Estimated by a model fitted to DFT

We ran ML-predicted r2SCAN+rVV10 on monoclinic Ta₂Te₃(201̄) deposited on orthorhombic germanium monosulfide (001) (remark: this method failed a lab check: work of separation) and found that its work of separation per unit area is 0.26 J/m2. We ran ML-predicted r2SCAN+rVV10 on orthorhombic Ru₅Si₃(110) deposited on γ-AgI(110) (remark: this method failed a lab check: work of separation) and found that its work of separation per unit area is 1.39 J/m2. We ran ML-predicted r2SCAN+rVV10 on P63/mmc Zr(0001) on Fm-3m Ir(100) and found that its work of separation per unit area is 6.71 J/m2. We ran ML-predicted r2SCAN+rVV10 on orthorhombic Ta₅B₆(010) deposited on B2 ErMg(110) and found that its work of separation per unit area is 3.72 J/m2. When platinum(111)/thortveitite-type yttrium disilicate (110) is calculated with ML-predicted r2SCAN+rVV10 (remark: this method failed a lab check: a work of adhesion's change between two substrates), the interface separation energy is 1.15 J/m2. When MoSi2-type TaNi₂(110) deposited on cubic YMg(110) is calculated with ML-predicted r2SCAN+rVV10, the work of separation per unit area is 3.12 J/m2. We ran ML-predicted r2SCAN+rVV10 on Fm-3m TaN(100) on Pmn21 WTe2(001) and found that its work of separation per unit area is 1.14 J/m2. We ran ML-predicted r2SCAN+rVV10 on P213 PdGa(100) on R-3c GaBO3(10-14) (remark: this method failed a lab check: work of separation) and found that its work of separation per unit area is 0.73 J/m2.